Output of a DFT surrogate for real and hypothetical materials (not simulated directly):

[ML-DFT-PBEsol] Ga₃KSb₂Sc₃ (P-62m, #189): shear modulus = 25.6 GPa
[ML-r²SCAN+rVV10] SmTe₂Tl (R-3m, #166): shear modulus = 21.4 GPa